Estimated by a model fitted to DFT

When the R-3m Sb(0001)/P6₃/mmc VP(10-10) interface is calculated with ML-r²SCAN+rVV10, the work of separation is 0.7 J/m². We ran ML-r²SCAN+rVV10 on the Fm-3m TaN(100)/Pnma SrTa₂O₆(100) interface (remark: this method failed a lab check: work of separation) and found that its work of separation is 1.4 J/m².